# Neural-network predictions for possibly hypothetical materials

[ML-r²SCAN+rVV10] amorphous As14Ge41Te45 (remark: a learned potential made the glass): mean nearest-neighbour bond distance = 2.63 Å
[ML-DFT-r2SCAN] amorphous Ta40Au39B16P5 (remark: a learned potential made the glass): mean nearest-neighbour bond distance = 2.77 Å
[ML-r²SCAN+rVV10] amorphous Nb40Ti33In27 oxide (remark: a learned potential made the glass): mean nearest-neighbour bond distance = 2.02 Å
[ML-DFT-r2SCAN] tungsten-aluminum-phosphorus glass (26 at.% W, 25 at.% Al and 49 at.% P) (remark: a learned potential made the glass): mean nearest-neighbour bond distance = 2.57 Å
[ML-r²SCAN+rVV10] La18.4Ga15.2In6.4O60 glass (remark: a learned potential made the glass): mean nearest-neighbour bond distance = 2.25 Å
[ML-r²SCAN+rVV10] Hf17.1Al9.1Ta7.4O66.4 glass (remark: a learned potential made the glass): mean nearest-neighbour bond distance = 2.02 Å
[ML-r²SCAN+rVV10] Ti20.5Y8.7Si5.6O65.2 glass (remark: a learned potential made the glass): mean nearest-neighbour bond distance = 2.02 Å
[ML-r²SCAN+rVV10] silicon-oxygen-hydrogen glass (76 at.% Si, 13 at.% O and 11 at.% H, ρ = 2.153 g/cm³) (remark: a learned potential made the glass): mean nearest-neighbour bond distance = 2.25 Å
[ML-r²SCAN+rVV10] B0.193C0.614N0.193:H glass (12 at.% H, ρ = 2.647 g/cm³) (remark: a learned potential made the glass): mean nearest-neighbour bond distance = 1.48 Å
[ML-r²SCAN+rVV10] Hf23.6Si7.8Al2.4O66.3 glass (remark: a learned potential made the glass): mean nearest-neighbour bond distance = 2.01 Å
[ML-r²SCAN+rVV10] Al36.5Zr7O32.2N24.3 glass (remark: a learned potential made the glass): mean nearest-neighbour bond distance = 1.91 Å
[ML-r²SCAN+rVV10] amorphous Fe50Zr42C8 oxide (remark: a learned potential made the glass): mean nearest-neighbour bond distance = 2.05 Å
[ML-r²SCAN+rVV10] La26.2Al12.9Y5.3O33.3N22.2 glass (remark: a learned potential made the glass): mean nearest-neighbour bond distance = 2.34 Å
[ML-r²SCAN+rVV10] amorphous Zr94La6 oxide (remark: a learned potential made the glass): mean nearest-neighbour bond distance = 2.16 Å
[ML-DFT-r2SCAN] zirconium-magnesium-zinc glass (75 at.% Zr, 21 at.% Mg and 4 at.% Zn) (remark: a learned potential made the glass): mean nearest-neighbour bond distance = 3.19 Å
[ML-r²SCAN+rVV10] tin-tantalum-silver glass (46 at.% Sn, 35 at.% Ta and 19 at.% Ag) (remark: a learned potential made the glass): mean nearest-neighbour bond distance = 2.88 Å
[ML-r²SCAN+rVV10] amorphous In57Si22Ge21 oxide (remark: a learned potential made the glass): mean nearest-neighbour bond distance = 2.00 Å
[ML-DFT-r2SCAN] cobalt-molybdenum-tungsten glass (71 at.% Co, 23 at.% Mo and 6 at.% W) (remark: a learned potential made the glass): mean nearest-neighbour bond distance = 2.60 Å
[ML-r²SCAN+rVV10] niobium-silicon-tellurium-sulfur glass (33 at.% Nb, 11 at.% Si, 52 at.% Te and 4 at.% S) (remark: a learned potential made the glass): mean nearest-neighbour bond distance = 2.65 Å
[ML-r²SCAN+rVV10] amorphous Ta68B32 oxide (remark: a learned potential made the glass): mean nearest-neighbour bond distance = 1.84 Å
[ML-r²SCAN+rVV10] Ge16.8Ga13.9Bi5.9O63.4 glass (remark: a learned potential made the glass): mean nearest-neighbour bond distance = 1.92 Å
[ML-r²SCAN+rVV10] Sn17Zr8.3Ge8O66.7 glass (remark: a learned potential made the glass): mean nearest-neighbour bond distance = 2.04 Å
[ML-r²SCAN+rVV10] Sn18.2Ge9.6Al6.5O65.6 glass (remark: a learned potential made the glass): mean nearest-neighbour bond distance = 1.96 Å
[ML-r²SCAN+rVV10] amorphous Ga55In45 oxide (remark: a learned potential made the glass): mean nearest-neighbour bond distance = 2.02 Å
[ML-r²SCAN+rVV10] Lu14.3Zr13.6Hf8.8O56.9N6.3 glass (remark: a learned potential made the glass): mean nearest-neighbour bond distance = 2.17 Å
[ML-r²SCAN+rVV10] Si23.3Al6.2Ti3.1B2.1O65.3 glass (remark: a learned potential made the glass): mean nearest-neighbour bond distance = 1.66 Å
[ML-r²SCAN+rVV10] P25.6Hf3.5O70.9 glass (remark: a learned potential made the glass): mean nearest-neighbour bond distance = 1.67 Å
[ML-r²SCAN+rVV10] Ta24.1Ti8O50.9N17 glass (remark: a learned potential made the glass): mean nearest-neighbour bond distance = 2.00 Å
[ML-r²SCAN+rVV10] Sn21.5Ta10.1O68.4 glass (remark: a learned potential made the glass): mean nearest-neighbour bond distance = 2.04 Å
[ML-r²SCAN+rVV10] indium-tin-sulfur glass (8 at.% In, 5 at.% Sn and 87 at.% S) (remark: a learned potential made the glass): mean nearest-neighbour bond distance = 2.28 Å
[ML-r²SCAN+rVV10] amorphous Pb6Te76Ga18 (remark: a learned potential made the glass): mean nearest-neighbour bond distance = 2.78 Å
[ML-r²SCAN+rVV10] Si28.4Al13.1B2.2O9.6N46.8 glass (remark: a learned potential made the glass): mean nearest-neighbour bond distance = 1.76 Å